{"compound": "C8F7Br3O3", "space_group": "#9", "method": "ML-r²SCAN", "r²SCAN bandgap excluding SOC [eV]": 3.59}